a-SiO2 with a Ru3La overlayer by ML-r2SCAN (remark: a learned potential made the glass; this method failed a lab check) => effective work function 3.24 eV
a-HfO2 with a NiSi overlayer by ML-r2SCAN (remark: a learned potential made the glass; this method failed a lab check) => effective work function 4.03 eV
a-HfO2 with a Mo3W overlayer by ML-r2SCAN (remark: a learned potential made the glass; this method failed a lab check) => effective work function 3.83 eV
a-ZrO2 with a Tc3Ni overlayer by ML-r2SCAN (remark: a learned potential made the glass; this method failed a lab check) => effective work function 4.30 eV
a-ZrO2 with a crystalline HfNbN2 overlayer by ML-r2SCAN (remark: a learned potential made the glass; this method failed a lab check) => effective work function 3.82 eV
a-ZrO2 with a crystalline HfNb overlayer by ML-r2SCAN (remark: a learned potential made the glass; this method failed a lab check) => effective work function 3.62 eV
a-HfO2 with a Be3Sn overlayer, interfacial oxygen 2 nm⁻² by ML-r2SCAN (remark: a learned potential made the glass; this method failed a lab check) => effective work function 3.56 eV
a-SiO2 with a Rh3Hf overlayer by ML-r2SCAN (remark: a learned potential made the glass; this method failed a lab check) => effective work function 4.35 eV
a-HfO2 with a FeSb overlayer by ML-r2SCAN (remark: a learned potential made the glass; this method failed a lab check) => effective work function 4.65 eV
a-ZrO2 with an AgZr overlayer, interfacial oxygen 4.5 nm⁻² by ML-r2SCAN (remark: a learned potential made the glass; this method failed a lab check) => effective work function 3.64 eV
a-ZrO2 with a Be3Ti overlayer by ML-r2SCAN (remark: a learned potential made the glass; this method failed a lab check) => effective work function 3.82 eV
a-ZrO2 with a largely disordered La overlayer by ML-r2SCAN (remark: a learned potential made the glass; this method failed a lab check) => effective work function 3.56 eV
a-SiO2 with a BaHf overlayer by ML-r2SCAN (remark: a learned potential made the glass; this method failed a lab check) => effective work function 2.79 eV
a-Al2O3 with a La3Cd overlayer by ML-r2SCAN (remark: a learned potential made the glass; this method failed a lab check) => effective work function 3.40 eV
a-HfO2 with a SbSr overlayer by ML-r2SCAN (remark: a learned potential made the glass; this method failed a lab check) => effective work function 3.49 eV
a-HfSiO4 with a SrNi overlayer by ML-r2SCAN (remark: a learned potential made the glass; this method failed a lab check) => effective work function 3.69 eV
a-SiO2 with an Ag3La overlayer by ML-r2SCAN (remark: a learned potential made the glass; this method failed a lab check) => effective work function 3.34 eV
a-HfSiO4 with a crystalline Hf3TaN4 overlayer by ML-r2SCAN (remark: a learned potential made the glass; this method failed a lab check) => effective work function 4.91 eV
a-SiO2 with a PtMg overlayer by ML-r2SCAN (remark: a learned potential made the glass; this method failed a lab check) => effective work function 3.48 eV
W3Cu on amorphous SiO2 by ML-r2SCAN (remark: a learned potential made the glass; this method failed a lab check) => effective work function 4.10 eV
a-Al2O3 with a NbSn overlayer by ML-r2SCAN (remark: a learned potential made the glass; this method failed a lab check) => effective work function 4.47 eV
GaSr on amorphous HfO2 with 2 O/nm² between them by ML-r2SCAN (remark: a learned potential made the glass; this method failed a lab check) => effective work function 3.36 eV
a-HfO2 with a crystalline Ti3Ag overlayer, interfacial oxygen 7 nm⁻² by ML-r2SCAN (remark: a learned potential made the glass; this method failed a lab check) => effective work function 3.68 eV
a-HfSiO4 with a Mo3Lu overlayer by ML-r2SCAN (remark: a learned potential made the glass; this method failed a lab check) => effective work function 3.82 eV